# Values estimated by a neural network for real and hypothetical materials

| crystal | space group | functional | remark | estimated electronic band gap [eV] |
|---|---|---|---|---|
| In₃SeCl₇ | Cm | ML-HSE06 | - | 3.45 |
| CaPbF4 | C2/m | ML-HSE06 | - | 5.74 |
| Ag₂ZnGeTe₄ | I-4 | ML-DD-r²SCANH with spin-orbit coupling | - | 0.77 |
| Na₅Tl₃SiF₁₄ | Fm-3m | ML-HSE06 | - | 4.92 |
| BaP₃ | C2/m | ML-HSE06 | - | 1.01 |
| Fe₄Ge₃Pb₂O₁₂ | P2₁ | ML-HSE06 | - | 2.42 |
| MnSc4Se7 | R-3m | ML-HSE06 | - | 1.49 |
| ScSi₄PHO₁₀F₅ | Pna2₁ | ML-HSE06 | - | 7.28 |
| K4Pr2Au3Bi4 | P2 | ML-DD-r²SCANH | 4f levels left out | 0.53 |
| Sr₂MgWSe₆ | I4/m | an ML model of an optimally tuned hybrid with spin-orbit coupling | - | 0.73 |
| MnCuP8 | I4 | ML-HSE06 | - | 0.30 |
| PbSiO3 | Pm-3m | ML-DD-RSH-CAM with spin-orbit coupling | - | 2.90 |
| Sc₂Si₃Ni₂S₁₁ | Fd-3m | ML-HSE06 | - | 1.61 |
| BaSrCa₂C₄O₁₂ | C2/c | ML-HSE06 | - | 6.66 |
| Sc₂VFe₂CO₉ | R-3 | ML-HSE06 | - | 2.21 |
| Fr₂AgTaS₄ | Fddd | ML-DD-r²SCANH with spin-orbit coupling | - | 4.52 |